Estimates, from a fitted model

For each compound: ML-estimated melting point [K]; ML-estimated coefficient of thermal conductivity [W/(m K)]; ML-estimated atomic volume [Å³ per atom]; ML-estimated formation energy [eV/atom]
C3Cl17Nb: 293 1.1 26 -0.61
As11GdZr14: 2255 5.4 19.7 -1.25
NaPt: 1216 70 18.1 -0.26
H2S3Sn2: 567 1.2 20 -0.29
SrSn3F8: 720 0.9 17.2 -2.80
INO: 321 2.2 25 0.24
thulium bromide: 1174 1.3 34 -2.16
ClTe: 447 1.1 31 -0.36
FHoSe: 1900 3.9 21 -3.13
CsSb6H10C18S4F3: 606 1.7 15.9 -0.04
Br3GeHg: 460 0.53 32 -0.68
Ca2Pt: 1324 44 27 -0.75
Cl5LaRb2: 950 0.9 31 -2.53
AgIn3: 491 53 23 -0.04
YbGe6: 856 13 20 -0.23
H2C5I9N7: 451 1.8 24 0.40